Machine-learning estimates, not calculations

Formula & Functional & Remark & Result \\
\hline
potassium azide (112) (I4/mcm) on a Pb2OClF(010) (Cmme) substrate & estimated r2SCAN+rVV10 & - & work of interfacial separation 0.29 J/m² \\
zinc(0001) on top of magnesium fluoride (100) (rutile structure) & estimated r2SCAN+rVV10 & this method failed a lab check: a work of adhesion's change between two substrates & work of separation (WoS) 0.24 J/m² \\
LaRu2(110) (Fd-3m) on a Co2AlSi2(11-20) (P-3m1) substrate & estimated r2SCAN+rVV10 & - & work of interfacial separation 3.61 J/m² \\
Im-3m Mo(100) on I41/amd YSi2(001) & estimated r2SCAN+rVV10 & - & work of interfacial separation 4.3 J/m² \\
Pt2Si3(0001) (P63/mmc) on a SrCaGe(100) (Pnma) substrate & estimated r2SCAN+rVV10 & this method failed a lab check: work of separation & work of interfacial separation 1.8 J/m² \\
Nb3B4(001) (Immm) on a gold(110) (Fm-3m) substrate & estimated r2SCAN+rVV10 & - & work of interfacial separation 3.57 J/m² \\
P-6m2 WN(10-12) on F-43m InP(110) & estimated r2SCAN+rVV10 & this method failed a lab check: work of separation & work of interfacial separation 2.77 J/m² \\
aluminum(001) on top of gallium oxide (0001) (corundum structure) & estimated r2SCAN+rVV10 & this method failed a lab check: a work of adhesion's change between two substrates & work of separation (WoS) 1.62 J/m² \\